# Neural-network predictions for materials that may not exist

1. VO4Te (P2_1/c): ML-r2SCAN+U incompressibility 62 GPa